formula	method	remark	result
orthorhombic MoO3(100) covered by tetragonal MgF2(110)	ML-r²SCAN+rVV10 with HSE06 band edges	-	valence band offset ΔEv (positive if lower in MoO3) -1.24 eV
orthorhombic Sb2Se3(100) covered by rhombohedral LiRhO2(10-14)	ML-r²SCAN+rVV10 with HSE06 band edges	-	valence band offset ΔEv (positive if lower in Sb2Se3) -0.23 eV
cubic BaSnO3(100) covered by tetragonal AgInS2(103), lattice match 2	ML-r²SCAN+rVV10 with HSE06 band edges	-	valence band offset ΔEv (positive if lower in BaSnO3) 1.79 eV
P-3m1 Nd2O2S(0001) on R-3m Ba3P2O8(0001)	ML-r²SCAN+rVV10 with HSE06 band edges	4f levels left out	valence band offset ΔEv (positive if lower in Ba3P2O8) 1.36 eV
orthorhombic Gd3GaO6(110) covered by benitoite-type BaTiSi3O9(0001)	ML-r²SCAN+rVV10 with HSE06 band edges	4f levels left out	valence band offset ΔEv (positive if lower in Gd3GaO6) -0.53 eV
monoclinic Zn2V2O7(110) covered by rhombohedral CaCN2(11-20)	ML-r²SCAN+rVV10 with HSE06 band edges	-	valence band offset ΔEv (positive if lower in Zn2V2O7) 1.80 eV
bixbyite Lu2O3(100) covered by tetragonal RuIn3(101)	ML-r²SCAN+rVV10 with HSE06 band edges	-	valence band offset ΔEv (positive if lower in Lu2O3) 3.39 eV
tetragonal InGaP2(001) [zincblende (100)] covered by monoclinic AlGa3N4(010) [wurtzite (11-20)]	ML-r²SCAN+rVV10 with HSE06 band edges	-	valence band offset ΔEv (positive if lower in InGaP2) -1.09 eV
Pna21 CdP2(100) on I-42d SiO2(110)	ML-r²SCAN+rVV10 with HSE06 band edges	-	valence band offset ΔEv (positive if lower in SiO2) 3.74 eV
Pnma LaCrO3(100) on P-43m Cu3TaSe4(100)	ML-r²SCAN+rVV10 with HSE06 band edges	-	valence band offset ΔEv (positive if lower in Cu3TaSe4) -0.88 eV
cubic ZnS(100) covered by h-YInO3(11-20)	ML-r²SCAN+rVV10 with HSE06 band edges	-	valence band offset ΔEv (positive if lower in ZnS) -1.34 eV
orthorhombic Au2O3(010) covered by trigonal MgI2(01-11)	ML-r²SCAN+rVV10 with HSE06 band edges	-	valence band offset ΔEv (positive if lower in Au2O3) 0.21 eV
monoclinic Ga2O3(100) covered by tetragonal BaTe2(100)	ML-r²SCAN+rVV10 with HSE06 band edges	-	valence band offset ΔEv (positive if lower in Ga2O3) 3.67 eV
hexagonal Li3P(0001) covered by monoclinic Nb2O5(100)	ML-r²SCAN+rVV10 with HSE06 band edges	-	valence band offset ΔEv (positive if lower in Li3P) -3.65 eV
monoclinic B4C(010) covered by cubic ZnAl2O4(110)	ML-r²SCAN+rVV10 with HSE06 band edges	-	valence band offset ΔEv (positive if lower in B4C) -2.54 eV
cubic CaS(100) covered by zircon-type HfSiO4(101), lattice match 2	ML-r²SCAN+rVV10 with HSE06 band edges	-	valence band offset ΔEv (positive if lower in CaS) -2.41 eV
P4mm PbTiO3(100) on P63/mmc LiO(0001)	ML-r²SCAN+rVV10 with HSE06 band edges	-	valence band offset ΔEv (positive if lower in LiO) -0.07 eV
hexagonal BeO(10-10) covered by orthorhombic LaYO3(100)	ML-r²SCAN+rVV10 with HSE06 band edges	-	valence band offset ΔEv (positive if lower in BeO) 0.78 eV
cubic C(100) covered by trigonal La2O3(01-11)	ML-r²SCAN+rVV10 with HSE06 band edges	-	valence band offset ΔEv (positive if lower in C) -1.63 eV
Cmc21 Ge2ON2(110) on Fm-3m CaS(100)	ML-r²SCAN+rVV10 with HSE06 band edges	-	valence band offset ΔEv (positive if lower in CaS) -0.94 eV
cubic SrF2(110) covered by orthorhombic SrV2O6(100)	ML-r²SCAN+rVV10 with HSE06 band edges	-	valence band offset ΔEv (positive if lower in SrF2) -1.12 eV
Pbca ZnSb(010) on P-3m1 CaMg2Bi2(0001)	ML-r²SCAN+rVV10 with HSE06 band edges	-	valence band offset ΔEv (positive if lower in CaMg2Bi2) -0.43 eV
cubic GaAs(110) covered by tetragonal InGaSb2(112) [zincblende (110)]	ML-r²SCAN+rVV10 with HSE06 band edges	-	valence band offset ΔEv (positive if lower in GaAs) 0.41 eV
I4/mcm AgAuF4(100) on P63/mmc WS2(0001)	ML-r²SCAN+rVV10 with HSE06 band edges	-	valence band offset ΔEv (positive if lower in WS2) -1.81 eV